ML-r2SCAN+rVV10 gives SbOF$_{3}$ (Aem2) a max. phonon frequency of 907 1/cm.

ML-r2SCAN+rVV10 predicts that SrCa2ScAs3Se9 (R3) has a max. phonon frequency of 286 1/cm.

ML-r2SCAN+rVV10 predicts that TaOF3 (Aem2) has a max. phonon frequency of 983 1/cm.

ML-r2SCAN+rVV10 predicts that MoSbOF$_{9}$ (P2$_{1}$/c) has a max. phonon frequency of 1044 1/cm.

ML-r2SCAN+rVV10 predicts that Al2Se2S (R-3m) has a max. phonon frequency of 440 1/cm.

ML-r2SCAN gives GaMoGe (P4/nmm) a max. phonon frequency of 296 1/cm.

ML-r2SCAN+rVV10 predicts that TiGeTe$_{3}$ (Pnma) has a max. phonon frequency of 258 1/cm.

ML-r2SCAN predicts that Ca$_{2}$SeO$_{3}$H$_{2}$ (R3) has a max. phonon frequency of 3684 1/cm.

ML-r2SCAN+U predicts that rhodium oxyhydroxide (Pnma) has a max. phonon frequency of 2528 1/cm.

ML-r2SCAN gives Li$_{4}$Be$_{3}$As$_{3}$O$_{12}$F (P$\bar{4}$3n) a max. phonon frequency of 998 1/cm.

ML-r2SCAN+rVV10 gives KCaInBr5 (P21/m) a max. phonon frequency of 246 1/cm.

ML-r2SCAN+rVV10 predicts that Al$_{2}$Ca$_{2}$Se$_{5}$ (P$\bar{3}$m1) has a max. phonon frequency of 461 1/cm.

ML-r2SCAN+U predicts that Cu$_{2}$ZnO$_{9}$S$_{2}$ (I4cm) has a max. phonon frequency of 1294 1/cm.

ML-r2SCAN+U predicts that YNi$_{2}$SbO$_{6}$ (R3) has a max. phonon frequency of 696 1/cm.

ML-r2SCAN+rVV10 gives actinium tribromide (R$\bar{3}$) a max. phonon frequency of 169 1/cm.

ML-r2SCAN predicts that ZnCa$_{2}$Ba$_{2}$O$_{2}$Se$_{2}$ (I4/mmm) has a max. phonon frequency of 478 1/cm.